Predictions of a model fitted to DFT for possibly hypothetical materials (not first-principles results):

Crystal	Theory	Unrelaxed work of separation W_sep [J m⁻²]
ML WSi2N4/Cu(111) interface	ML-r2SCAN+rVV10	0.45
ML MoSSe (S side down)/In(101) interface	ML-r2SCAN+rVV10	0.49
ML PbI2/Ta(100) interface	ML-r2SCAN+rVV10	2.47
ML BiOBr/Cu(110) interface	ML-r2SCAN+rVV10	0.55
ML HfSe2/NbSe2 interface	ML-r2SCAN+rVV10	0.26
ML ZrNCl/graphite interface	ML-r2SCAN+rVV10	0.29
ML h-BN/Td-WTe2 interface	ML-r2SCAN+rVV10	0.25
monolayer PtTe2 on NbC(100)	ML-r2SCAN+rVV10	0.88
ML MoSSe (Se side down)/Pb(110) interface	ML-r2SCAN+rVV10	0.42
ML phosphorene/NbC(100) interface	ML-r2SCAN+rVV10	0.92
ML PbI2/Pd(110) interface	ML-r2SCAN+rVV10	1.54
monolayer PtSe2 on Ag(100)	ML-r2SCAN+rVV10	0.91
ML SnSe2/Os(0001) interface	ML-r2SCAN+rVV10	5.05
ML GeSe/Bi(0001) interface	ML-r2SCAN+rVV10	0.40
ML WSSe (Se side down)/Zr(0001) interface	ML-r2SCAN+rVV10	1.70
ML BiOI/CoSi2(111) interface	ML-r2SCAN+rVV10	0.28
ML α-In2Se3 (tetrahedral In down)/Bi(01-12) interface	ML-r2SCAN+rVV10	0.28
monolayer WSSe (Se side down) on Tl(0001)	ML-r2SCAN+rVV10	0.41
monolayer ZrS3 on Cu3Au(111)	ML-r2SCAN+rVV10	1.08
monolayer WSSe (S side down) on Pd(110)	ML-r2SCAN+rVV10	1.51
ML h-BN/ZrSiS interface	ML-r2SCAN+rVV10	0.28
ML MoTe2/Pt(111) interface	ML-r2SCAN+rVV10	1.41
ML WSi2N4/Td-WTe2 interface	ML-r2SCAN+rVV10	0.27
ML Bi2Te3/1T-TaSe2 interface	ML-r2SCAN+rVV10	0.27
ML MoSe2/Pt(111) interface	ML-r2SCAN+rVV10	1.09
ML BiOCl/Os(10-10) interface	ML-r2SCAN+rVV10	0.63
monolayer HfSe2 on TaN(100)	ML-r2SCAN+rVV10	1.52
ML SnSe/Td-MoTe2 interface	ML-r2SCAN+rVV10	0.36
monolayer MoSe2 on Y(0001)	ML-r2SCAN+rVV10	2.04
ML ZrS2/NbC(100) interface	ML-r2SCAN+rVV10	1.06
ML Bi2Te3/ZrTe2 interface	ML-r2SCAN+rVV10	0.25